# Estimates from a network trained on simulations for real and hypothetical materials (not first-principles results)

Cu₂Hf₃ (Cm, monoclinic) was studied in ML-r2SCAN, where its Drude plasma energy ħΩ_p equals 2.55 eV. Sc5Si3 on AlGaN2(10-10) was studied in ML-r²SCAN with HSE06 band edges (remark: this method failed a lab check), where its n-type barrier height equals 1.53 eV. Within ML-r2SCAN, Sc3LiSi3 (I-4m2) is found to have a B0 of 88 GPa. Li₂Si₄Bi₃Ir₂Pd₄Rh₂ (C2/m, monoclinic) was studied in ML-r2SCAN, where its shear elastic modulus equals 40.8 GPa. the Ba/InAs(110) interface was studied in ML-r2SCAN, where its interface energy E_int equals -2.61 J m⁻². In0.6875Ga0.3125As/Al0.375Ga0.625As on InP(001) was studied in ML-HSE06+SOC (remark: this method failed a lab check), where its valence band discontinuity ΔEv (positive if higher in In₀.₆₈₇₅Ga₀.₃₁₂₅As) equals 0.08 eV. Within ML-r²SCAN with HSE06's shift, amorphous Ge12Se49Te39 (remark: a learned potential made the glass; this method failed a lab check) is found to have an estimated Tauc gap energy ET of 0.93 eV. TiPrNaS₄ (Cm, monoclinic) was studied in ML-r2SCAN, where its B0 equals 42.4 GPa. Within ML-r2SCAN, IrZn₃Sc₃Ge₂ (P6̄2m, hexagonal) is found to have a Drude plasma energy ħΩ_p of 3.07 eV. SrZnCu2Si2Ag2O8 (P-1) was studied in ML-r2SCAN, where its electronic dielectric constant equals 4.03. Within ML-r2SCAN, BiInLa₆ (P4/mmm, tetragonal) is found to have an enthalpy of formation of -0.48 eV atom⁻¹. The (001) surface of ZrCo2Si2 (I4/mmm) was studied in ML-BEEF-vdW, on RPBE's structures, where its E_ads(H) from BEEF-vdW equals -0.41 eV. Within ML-HSE06 on a learned potential's paths, Sc diffusion via vacancies in scandium orthovanadate (I4₁/amd, tetragonal) (ion charge: 3, path: the easiest) is found to have a migration energy of 2.02 eV. amorphous 61.1Bi₂O₃·24.1Nb₂O₅·9.3HfO₂·5.6MgO was studied in ML-r²SCAN with HSE06's shift (remark: a learned potential made the glass; this method failed a lab check), where its estimated Tauc gap energy ET equals 3.53 eV. Within ML-r²SCAN with HSE06 band edges, a vacancy on the O sublattice in VTiAgO₅ (I4/mmm, tetragonal) (in the growth limit that most favours this defect) (remark: further charges may be stable) is found to have a formation energy with the Fermi level at midgap of 1.46 eV. Within ML-r2SCAN, a neutral vacancy on the Ti sublattice in VTiP (Pnma, orthorhombic) (μ_Ti at the Ti-rich limit) is found to have a formation enthalpy of 3.22 eV. Within ML-r²SCAN+rVV10 with HSE06 band edges, the CuAu-type NbIr(110)/cubic CeO₂(110) interface (remark: this method failed a lab check) is found to have an n-type barrier height of 0.70 eV. Within ML-r²SCAN with HSE06's shift, amorphous Si51Zr18Sr16B15 oxynitride with 54% N (remark: a learned potential made the glass; this method failed a lab check) is found to have an estimated Tauc gap energy ET of 3.73 eV. Within ML-HSE06+SOC, Al0.625Ga0.375Sb/MgS0.625Te0.375 on InP(001) (remark: this method failed a lab check) is found to have a valence band discontinuity ΔEv (positive if higher in Al₀.₆₂₅Ga₀.₃₇₅Sb) of 1.75 eV. Within ML-r²SCAN+rVV10, a-Hf₀.₇₂Si₀.₂₂B₀.₀₆O₁.₃₈₄N₀.₃₉ (remark: a learned potential made the glass) is found to have a Young's modulus of 138 GPa. a-Si₁₅C₄₈O₉H₂₈ (mass density 1.950 g cm⁻³) was studied in ML-r²SCAN+rVV10 (remark: a learned potential made the glass), where its Young's modulus equals 94 GPa. Within ML-r²SCAN+rVV10, Al₂Rh₄Ta₃Sb₃ (P4̄3m, cubic) is found to have a shear elastic modulus of 73 GPa. Within ML-HSE06, CaCoPO₅H (P1̄, triclinic) is found to have an electronic dielectric constant of 2.90. K6MgCl8 (Cc) was studied in ML-r²SCANh, where its estimated energy gap equals 6.17 eV. Ni₂V₆Ca₂Ge₄B (11̄1) (P1, triclinic) was studied in ML-r2SCAN, where its work function φ equals 3.85 eV. amorphous 41.8P₂O₅·36.9SiO₂·21.3GeO₂ was studied in ML-r2SCAN (remark: a learned potential made the glass), where its static dielectric constant equals 4.94. Within ML-r²SCAN+rVV10, a neutral vacancy on the Se sublattice in germanium(IV) selenide (Ibam, orthorhombic) (μ_Se at the Se-rich limit) is found to have a formation enthalpy of 1.35 eV. Within ML-r²SCANh, Y₂AgNaS₄ (I4̄, tetragonal) (remark: without LO-TO splitting) is found to have a highest Γ-point phonon frequency of 313 cm^-1. Within ML-HSE06, Bi₅Ag₂Zr₆Ca₈Sb₃ (C2/m, monoclinic) is found to have an estimated energy gap of 0.00 eV. Within ML-r²SCAN+rVV10, a-(WO₃)₀.₈₆(SiO₂)₀.₁₄ (remark: a learned potential made the glass) is found to have a Young's modulus of 39.5 GPa. the Si₁₋ₓGeₓ (x = 0.59375)/Si₀.₃₄₃₇₅Ge₀.₅₆₂₅Sn₀.₀₉₃₇₅ heterojunction, pseudomorphic on GaAs(001) was studied in ML-HSE06+SOC (remark: this method failed a lab check), where its valence band discontinuity ΔEv (positive if higher in Si₀.₄₀₆₂₅Ge₀.₅₉₃₇₅) equals -0.17 eV. Within ML-r2SCAN, the (011) surface of TiGeWO6 (Cmmm) (from the bulk band edges) is found to have a valence band maximum below the vacuum level of 5.57 eV.